crystal & space group & method & ion-clamped dielectric constant \\
\hline
O4PdS & No. 15 & ML-HSE & 3.3 \\